Output of a DFT surrogate for possibly hypothetical materials

ML-r²SCAN predicts that NaLiMg4Zn2In2O10 (space group P2_1/c, No. 14) has a modulus of rigidity (G) of 83 GPa. ML-r²SCAN gives Pt6ZnGa5 (space group P-6m2, No. 187) a modulus of rigidity (G) of 54 GPa. ML-r²SCAN gives Ca2La6SmGe6 (space group P6_3/mmc, No. 194) a modulus of rigidity (G) of 31.7 GPa. ML-r²SCAN predicts that TiMo5C4 (space group C2/m, No. 12) has a modulus of rigidity (G) of 144 GPa. ML-r²SCAN predicts that CaSnRh2Zn (space group Imm2, No. 44) has a modulus of rigidity (G) of 32.2 GPa. ML-r²SCAN gives Nb6CrAu (space group Pm-3, No. 200) a modulus of rigidity (G) of 84 GPa. ML-r²SCAN predicts that La2PrAl6Ga3Pd3 (space group P4/mmm, No. 123) has a modulus of rigidity (G) of 53 GPa. ML-r²SCAN predicts that Y6PdSi2 (space group P-62m, No. 189) has a modulus of rigidity (G) of 32.6 GPa. ML-r2SCAN+rVV10 predicts that In5HgH4 (space group Cmce, No. 64) has a modulus of rigidity (G) of 10.1 GPa. ML-r²SCAN predicts that Lu8Mn8PdBi7 (space group F-43m, No. 216) has a modulus of rigidity (G) of 38.2 GPa. ML-r2SCAN+rVV10 predicts that K8Ba7Na7Sc3O19 (space group P21/m) has a modulus of rigidity (G) of 26.2 GPa. ML-r²SCAN predicts that SrAg3Pd4Ge12 (space group Im-3, No. 204) has a modulus of rigidity (G) of 21.9 GPa.